Surrogate-model predictions

{"compound": "MgPd(100) (Pm-3m) on barium magnesium tungstate (100) (Fm-3m)", "method": "ML-estimated r2SCAN+rVV10", "remark": "this method failed a lab check: work of separation", "work of separation [J m⁻²]": 1.28}
{"compound": "Cu3Au(110) (Pm-3m) on gallium nitride (11-20) (P63mc)", "method": "ML-estimated r2SCAN+rVV10", "remark": "this method failed a lab check: work of separation", "work of separation [J m⁻²]": 1.8}
{"compound": "ZrMo2(110) (Fd-3m) on iridium triantimonide (110) (Im-3)", "method": "ML-estimated r2SCAN+rVV10", "remark": "this method failed a lab check: work of separation", "work of separation [J m⁻²]": 3.33}
{"compound": "cobalt(0001) (P63/mmc) on palladium monotelluride (0001) (P63/mmc)", "method": "ML-estimated r2SCAN+rVV10", "work of separation [J m⁻²]": 2.34}
{"compound": "I4/mmm Ba2HfS4(001) on P42/ncm AuI(001)", "method": "ML-estimated r2SCAN+rVV10", "work of separation [J m⁻²]": 0.28}
{"compound": "Cmcm Y3Ge4(001) on Pnma PtGe(001)", "method": "ML-estimated r2SCAN+rVV10", "work of separation [J m⁻²]": 2.08}
{"compound": "platinum(II) sulfide (001) (P42/mmc) on CsCuO(100) (Cmcm)", "method": "ML-estimated r2SCAN+rVV10", "work of separation [J m⁻²]": 0.68}
{"compound": "lanthanum monotelluride (100) (Fm-3m) on Pd7Se4(100) (P21212)", "method": "ML-estimated r2SCAN+rVV10", "work of separation [J m⁻²]": 2.22}